ML estimates for known or invented materials (not simulated directly).

Compound	Symmetry	Case	Method	Remark	Result
Nb4TiS8	P6_3/mmc	S/Ti site exchange, charge: 0	ML-r2SCAN	-	swap energy ΔE_swap for two nearby atoms 6.4 eV
OsTiCl6	Fdd2	-	ML-HSE06	-	estimated electronic band gap 1.8 eV
MoFeTe2	P4/mmm	-	ML-r2SCAN	-	estimated electronic band gap 0.0 eV
Fe6Ti6Lu2C9(132) slab	Immm	-	ML-RPBE	-	RPBE-calculated hydrogen adsorption energy ΔE_H* -0.8 eV
Bi2La3SbSe3(1-10) slab	P-1	-	ML-r²SCAN+rVV10	-	work function φ 3.9 eV
cubic RuSi (100)/orthorhombic RuGa2 (111) heterojunction	-	-	ML-r²SCAN+rVV10 with HSE06 band edges	-	valence band offset ΔEv (positive if lower in RuGa2) -0.5 eV
CuZn(110) on LiF(110) (rock salt structure)	-	-	ML-r²SCAN+rVV10	this method failed a lab check	ideal work of separation (W_sep) 0.5 J/m2
glassy ZrO2-Al2O3-La2O3-HfO2 (23.1 mol% HfO2, 14.7 mol% Al2O3 and 13.5 mol% La2O3, balance ZrO2)	-	-	ML-r²SCAN+rVV10	a learned potential made the glass	density (d) 6.0 g/cc